Estimates for ideal, clean interfaces

| crystal | functional | remark | ideal work of separation [J m⁻²] |
|---|---|---|---|
| Cd(10-11) deposited on FeGa<sub>3</sub>(101) | estimated r2SCAN+rVV10 | this method failed a lab check: work of separation | 1.88 |
| R-3 MgTiO3(0001) on P-3m1 Ge2Sb2Te5(0001) | estimated r2SCAN+rVV10 | - | 0.4 |
| F-43m CuBr(110) on Fd-3m ZnAl2O4(110) | estimated r2SCAN+rVV10 | - | 0.82 |
| Pm-3m Pd3Sn(100) on Fm-3m ThP(100) | estimated r2SCAN+rVV10 | - | 3.14 |
| perovskite CaSnO<sub>3</sub>(001) deposited on Na<sub>2</sub>PtO<sub>2</sub>(001) | estimated r2SCAN+rVV10 | - | 0.99 |
| monoclinic MoO<sub>2</sub>(100) deposited on Pt(111) | estimated r2SCAN+rVV10 | - | 2.09 |
| TiAl<sub>3</sub>(112) deposited on Rh<sub>2</sub>O<sub>3</sub>(010) | estimated r2SCAN+rVV10 | this method failed a lab check: work of separation | 3.89 |
| Nb<sub>3</sub>Si<sub>2</sub>(100) deposited on Co<sub>2</sub>MnSi(111) | estimated r2SCAN+rVV10 | - | 4.7 |
| NbPd<sub>3</sub>(112) deposited on Al<sub>4</sub>C<sub>3</sub>(0001) | estimated r2SCAN+rVV10 | this method failed a lab check: work of separation | 1.98 |
| ScPdSb(100) deposited on ZnSe<sub>2</sub>(100) | estimated r2SCAN+rVV10 | - | 1.35 |
| Sc<sub>4</sub>C<sub>3</sub>(100) deposited on NaF(100) | estimated r2SCAN+rVV10 | - | 0.88 |
| TmTl(111) deposited on RuO<sub>2</sub>(110) | estimated r2SCAN+rVV10 | - | 4.17 |
| CeO<sub>2</sub>(111) deposited on Ca<sub>2</sub>AsI(0001) | estimated r2SCAN+rVV10 | - | 0.17 |
| CoPt(001) deposited on LaRh<sub>2</sub>(110) | estimated r2SCAN+rVV10 | - | 3.95 |
| Fm-3m TiC(100) on Cmcm ScGe2(010) | estimated r2SCAN+rVV10 | - | 2.05 |
| NiSb<sub>2</sub>(010) deposited on NaYS<sub>2</sub>(0001) | estimated r2SCAN+rVV10 | this method failed a lab check: work of separation | 0.4 |